Estimated by a model fitted to DFT

Mg(0001) on SiO2(101) (α-cristobalite structure) by ML-predicted r2SCAN+rVV10 (remark: this method failed a lab check: a work of adhesion's change between two substrates) -> work of separation 0.2 J/m²
Sb(0001) (R-3m)/ThCu2P2(10-11) (P-3m1) stack by ML-predicted r2SCAN+rVV10 (remark: this method failed a lab check: work of separation) -> work of separation 0.6 J/m²
CoAl(110)/Ta-terminated ε-TaN-type TaN(0001) stack by ML-predicted r2SCAN+rVV10 (remark: this method has passed no lab check, and failed one on pairs that react) -> work of separation 5.3 J/m²
P-3m1 PtSe2(0001) on Pm-3n Nb3Sn(111) by ML-predicted r2SCAN+rVV10 -> work of separation 2.3 J/m²
ThNi2(0001) (P6/mmm)/Na(100) (Im-3m) stack by ML-predicted r2SCAN+rVV10 -> work of separation 1.6 J/m²
LuIr2(111) (Fd-3m)/YRh2(111) (Fd-3m) stack by ML-predicted r2SCAN+rVV10 -> work of separation 5.1 J/m²
Si(111) (Fd-3m)/CaCd2As2(0001) (P-3m1) stack by ML-predicted r2SCAN+rVV10 -> work of separation 1.6 J/m²
K(110)/VSi2(0001) stack by ML-predicted r2SCAN+rVV10 (remark: this method has passed no lab check, and failed one on pairs that react) -> work of separation 0.8 J/m²
F-43m TiNiSn(110) on Fddd Ag2SeO4(011) by ML-predicted r2SCAN+rVV10 -> work of separation 2.6 J/m²
Os(0001) on LiNbO3(11−20) (lithium niobate structure) by ML-predicted r2SCAN+rVV10 (remark: this method failed a lab check: a work of adhesion's change between two substrates) -> work of separation 1.5 J/m²
Ti3O(0001) (P-31c)/CuInTe2(001) (I-42d) stack by ML-predicted r2SCAN+rVV10 (remark: this method failed a lab check: work of separation) -> work of separation 2.5 J/m²
TiS3(001) (P21/m)/MnO2(110) (P42/mnm) stack by ML-predicted r2SCAN+rVV10 -> work of separation 0.5 J/m²
Ce(111)/W-terminated W2B(001) stack by ML-predicted r2SCAN+rVV10 (remark: this method has passed no lab check, and failed one on pairs that react) -> work of separation 3.9 J/m²
Ti2AlN(10-10) (P63/mmc)/HfN(100) (Fm-3m) stack by ML-predicted r2SCAN+rVV10 -> work of separation 1.4 J/m²
ScSb(100) (Fm-3m)/Ca2Si(011) (Pnma) stack by ML-predicted r2SCAN+rVV10 (remark: this method failed a lab check: work of separation) -> work of separation 0.9 J/m²
Pd(100) (Fm-3m)/Fe3C(110) (Pnma) stack by ML-predicted r2SCAN+rVV10 -> work of separation 4.1 J/m²